compound; symmetry; case; functional; remark; result
AlMgBCaOx glass (Al:Mg:B:Ca = 42:34:13:11); -; -; ML-r2SCAN with HSE06's shift; "a learned potential made the glass; this method failed a lab check"; predicted optical band gap E_g from the Tauc plot 5.3 eV
GeTeS glass (atomic ratio Ge:Te:S = 15:26:59); -; -; ML-r2SCAN+rVV10; a learned potential made the glass; ΔE_form -0.1 eV/atom
GeSiTeSe3; P1; -; ML-r2SCAN meta-GGA; -; electronic contribution to the dielectric constant from r2SCAN 7.3
amorphous Ge72Hf28 oxide; -; -; ML-r2SCAN+rVV10; a learned potential made the glass; modulus of elasticity 68 GPa
ScCo2 on Ga2AsSb(001); -; -; ML-r2SCAN with HSE06 band edges; this method failed a lab check; electron barrier height -0.1 eV
PrCd(110) [Pm-3m] contact to RbLuS2(10-14) [R-3m]; -; -; ML-r2SCAN+rVV10 with HSE06 band edges; "this method failed a lab check; 4f levels left out"; electron barrier height 0.4 eV
GaScO3; Pm-3m, no. 221; -; ML-r2SCAN meta-GGA; -; ε_s 68
SrMgSbF; P4/nmm; Sn on Sb's site, in the growth that favours it most; ML-r2SCAN with HSE06 band edges; further charges may be stable; ΔH_f (E_F = E_VBM + E_g/2) 0.6 eV
In11.4Sn10.7Ga9.2Ge5.5O63.2 glass; -; -; ML-r2SCAN+rVV10; a learned potential made the glass; modulus of elasticity 111 GPa
NdMg2(100) [Fd-3m] contact to ScPdSb(100) [F-43m]; -; -; ML-r2SCAN+rVV10 with HSE06 band edges; "this method failed a lab check; 4f levels left out"; electron barrier height 0.4 eV
RuGa3O7; P-1, no. 2; Ga and Ru on each other's sites, charge: 0; ML-r2SCAN meta-GGA; -; antisite pair formation energy (nearby sites) 0.4 eV
Ca2Sn2C5O14; P63; -; ML-r2SCAN meta-GGA; -; conduction-band effective mass 5 m0